{"compound": "amorphous silicon lanthanum oxynitride (La/(Si+La) = 0.09, N/(N+O) = 0.16)", "method": "an ML model of a learned potential", "mass density (ρ) [g/cm^3]": 2.77}
{"compound": "a-Si₀.₁As₀.₀₃Te₀.₅₇Se₀.₃", "method": "an ML model of a learned potential", "mass density (ρ) [g/cm^3]": 4.85}
{"compound": "amorphous As14Se86", "method": "an ML model of a learned potential", "mass density (ρ) [g/cm^3]": 4.13}
{"compound": "amorphous Si47Sb20Te33", "method": "an ML model of a learned potential", "mass density (ρ) [g/cm^3]": 4.57}
{"compound": "amorphous Ga39Sc34Al27 oxynitride with 25% N", "method": "an ML model of a learned potential", "mass density (ρ) [g/cm^3]": 3.88}
{"compound": "a-Ga₀.₁₈Te₀.₆₈Se₀.₁₄", "method": "an ML model of a learned potential", "mass density (ρ) [g/cm^3]": 5.38}
{"compound": "a-Si₀.₄₅Sr₀.₃₄Y₀.₂₁O₁.₅₆", "method": "an ML model of a learned potential", "mass density (ρ) [g/cm^3]": 3.79}
{"compound": "melt-quenched amorphous Y2O3–SiO2–Ta2O5 (53.9 mol% Y2O3, 43.8 mol% SiO2, 2.3 mol% Ta2O5)", "method": "an ML model of a learned potential", "mass density (ρ) [g/cm^3]": 4.63}
{"compound": "amorphous silicon titanium oxynitride (Ti/(Si+Ti) = 0.5, N/(N+O) = 0.34)", "method": "an ML model of a learned potential", "mass density (ρ) [g/cm^3]": 3.41}
{"compound": "a-Ge₀.₃Sb₀.₁₂Se₀.₅₈", "method": "an ML model of a learned potential", "mass density (ρ) [g/cm^3]": 4.64}
{"compound": "a-Sc₀.₄₂Al₀.₃₅Si₀.₂₃O₁.₆₁", "method": "an ML model of a learned potential", "mass density (ρ) [g/cm^3]": 3.13}
{"compound": "amorphous La35Si31Y24Ti10 oxynitride with 31% N", "method": "an ML model of a learned potential", "mass density (ρ) [g/cm^3]": 4.91}
{"compound": "amorphous Si56Ti29Mo15 oxide", "method": "an ML model of a learned potential", "mass density (ρ) [g/cm^3]": 2.89}
{"compound": "melt-quenched amorphous Sb40Te36Si14S10", "method": "an ML model of a learned potential", "mass density (ρ) [g/cm^3]": 5.03}
{"compound": "a-Sb₀.₁₆Te₀.₈₄", "method": "an ML model of a learned potential", "mass density (ρ) [g/cm^3]": 6.06}
{"compound": "a-Si₀.₁₄As₀.₂₅Te₀.₄Se₀.₂₁", "method": "an ML model of a learned potential", "mass density (ρ) [g/cm^3]": 4.49}
{"compound": "a-Ti₀.₅₈Ge₀.₄₂O₂", "method": "an ML model of a learned potential", "mass density (ρ) [g/cm^3]": 3.87}
{"compound": "a-Si₀.₇Ti₀.₃O₂", "method": "an ML model of a learned potential", "mass density (ρ) [g/cm^3]": 2.53}
{"compound": "a-Hf–S (30 at.% Hf and 70 at.% S)", "method": "an ML model of a learned potential", "mass density (ρ) [g/cm^3]": 4.71}
{"compound": "a-Ge₀.₀₈Si₀.₁₁Sb₀.₂₆Se₀.₀₅S₀.₅", "method": "an ML model of a learned potential", "mass density (ρ) [g/cm^3]": 3.43}
{"compound": "a-Al₀.₇₇La₀.₁₁Ta₀.₀₈Si₀.₀₄O₁.₆", "method": "an ML model of a learned potential", "mass density (ρ) [g/cm^3]": 3.97}
{"compound": "a-Si₀.₇₈Y₀.₁₃Mg₀.₀₉O₁.₈₅", "method": "an ML model of a learned potential", "mass density (ρ) [g/cm^3]": 2.62}
{"compound": "a-Ge₀.₂₉Si₀.₁₅Te₀.₃S₀.₂₆", "method": "an ML model of a learned potential", "mass density (ρ) [g/cm^3]": 3.84}
{"compound": "amorphous silicon magnesium oxynitride (Mg/(Si+Mg) = 0.32, N/(N+O) = 0.08)", "method": "an ML model of a learned potential", "mass density (ρ) [g/cm^3]": 2.51}
{"compound": "a-Si₀.₈₃Y₀.₁₇O₁.₉₂", "method": "an ML model of a learned potential", "mass density (ρ) [g/cm^3]": 2.64}
{"compound": "a-Ga₀.₁₁Sb₀.₁₁Se₀.₇₈", "method": "an ML model of a learned potential", "mass density (ρ) [g/cm^3]": 4.63}
{"compound": "amorphous Si47Ta32Sc21 oxide", "method": "an ML model of a learned potential", "mass density (ρ) [g/cm^3]": 4.20}
{"compound": "amorphous Si90Mg10 oxynitride with 12% N", "method": "an ML model of a learned potential", "mass density (ρ) [g/cm^3]": 2.38}
{"compound": "a-Ge₀.₃₈Sb₀.₁₃Te₀.₂₈S₀.₂₁", "method": "an ML model of a learned potential", "mass density (ρ) [g/cm^3]": 4.88}
{"compound": "a-Ga₀.₁Sb₀.₃₁Se₀.₁₅S₀.₄₄", "method": "an ML model of a learned potential", "mass density (ρ) [g/cm^3]": 4.36}
{"compound": "a-Ge₀.₂₄Se₀.₄₉S₀.₂₇", "method": "an ML model of a learned potential", "mass density (ρ) [g/cm^3]": 3.34}
{"compound": "a-Ge₀.₄Sb₀.₀₈Te₀.₁₉Se₀.₁₈S₀.₁₅", "method": "an ML model of a learned potential", "mass density (ρ) [g/cm^3]": 4.74}